# Estimates from a network trained on simulations for possibly hypothetical materials (not simulated directly)

monoclinic IrK2O4 (C2/m) by ML-HSE06, on the structure from r²SCAN => ion-clamped dielectric constant from the HSE06 hybrid functional 3.9
orthorhombic TiSc2O5 (Pnma) by ML-r2SCAN => ε_∞ (r2SCAN) 5.0
monoclinic Mo2ZnMgBa4O12 (C2/m) by ML-HSE06 => optical permittivity ε_opt 4.5
orthorhombic GaCd3SbSe2S (Pmm2) by ML-r2SCAN => optical permittivity ε_opt 8
triclinic GaSb2AsO6 (P-1) by ML-r²SCAN and HSE06 => optical permittivity ε_opt 4.2
ZnGeTe3 (C2/c) by ML-r2SCAN => ε_∞ (r2SCAN) 13
monoclinic Be2LiNaN2 (P21/c) by ML-r2SCAN => ε_∞ (r2SCAN) 3.9
Li2CdGeS4 (Pmn21) by ML-r²SCANh => optical permittivity ε_opt 4.4
triclinic Na2Si4O9 (P-1) by ML-r2SCAN => ε_∞ (r2SCAN) 2.3
monoclinic Cd2TeO5 (C2/c) by ML-r2SCAN => ε_∞ (r2SCAN) 4.3
monoclinic Ag3SiF7 (Cm) by ML-r2SCAN => optical permittivity ε_opt 2.8
La3Al5O12 (Ia-3d) by ML-HSE06 => optical permittivity ε_opt 3.4
orthorhombic MgRbAt3 (P21212) by ML-r2SCAN => ε_∞ (r2SCAN) 4.0
Ca2LaNpO6 (Pc) by ML-r²SCAN and HSE06 => optical permittivity ε_opt 3.9
SrZnGa2O5 (C2) by ML-HSE06 => optical permittivity ε_opt 3.3
Lu2(CO3)3 (I213) by ML-HSE06 => optical permittivity ε_opt 2.5
orthorhombic InYBa2S5 (Cmc21) by ML-r²SCAN and r²SCAN+rVV10 => optical permittivity ε_opt 5.3
BaSrMgAsP (Cmc21) by ML-HSE06 => optical permittivity ε_opt 7.3
BaMn2O5 (Pnma) by ML-r²SCANh => optical permittivity ε_opt 4.9
trigonal NbTi3Y3Ba2O15 (P3c1) by ML-r2SCAN => ε_∞ (r2SCAN) 4.9
monoclinic WMgO3F2 (P21/m) by ML-PBEsol+U => optical permittivity ε_opt 3.1
orthorhombic InCaCsS3 (Pnma) by ML-HSE06 => optical permittivity ε_opt 4.2
BeTiGeO5 (P-1) by ML-r²SCANh => optical permittivity ε_opt 4.2
Ba2Rh2As4O11 (I4/mcm) by ML-r²SCAN+U and HSE06 => optical permittivity ε_opt 3.9